Compound; Space group; System; Method; Remark; Result
TaBe4CoCu6O12; Pm; -; ML-r2SCAN+U; -; formation energy -1.86 eV/atom
Bi bilayer; -; -; ML-r2SCAN+rVV10; this method failed a lab check; separation work 0.374 J/m²
monoclinic Ga₅Fe₂Ag₃O₁₄; No. 8; point defect Oᵢ; ML-HSE06; further charges may be stable; E(+/0) - E_VBM 0.62 eV
orthorhombic TlCd₃S(SH)₄F₃; No. 17; -; ML-GW (G0W0 from HSE06); -; predicted energy band gap 2.78 eV
bcc V; -; dilute Mg dopant; ML-r2SCAN; -; enthalpy of dissolution of the solute from its elemental form 1.38 eV
hexagonal Zr; No. 194; dilute Sb dopant; ML-r2SCAN; -; enthalpy of dissolution of the solute from its elemental form -1.50 eV
cubic Ba₂ZnMoO₆; No. 225; point defect V_Zn, in the growth limit that most favours this defect; ML-r2SCAN with HSE06 band edges; further charges may be stable; ΔHf (EF = E_VBM + Eg/2) 1.59 eV
tetragonal CaAu₆Si₂ (001) surface; No. 123; -; ML-RPBE; -; RPBE adsorption energy of H 0.28 eV
KCrSe2; R-3m; -; ML-HSE06; -; ion-clamped dielectric constant 6.85
Ba₃TiS₅(001)/Cu₂HgSiS₄(110) heterojunction; -; -; ML-r2SCAN+rVV10 with HSE06 band edges; -; valence band step from Cu₂HgSiS₄ to Ba₃TiS₅ 0.23 eV
monoclinic Be₂Ti₃O₈; No. 12; -; ML-r2SCAN0; -; ion-clamped dielectric constant 4.43
amorphous Mg–In–Ga–Al–O (14.1 at.% Mg, 13.3 at.% In, 7.7 at.% Ga, 7.7 at.% Al and 57.2 at.% O); -; -; ML-r2SCAN; a learned potential made the glass; dielectric constant κ (static) 11.9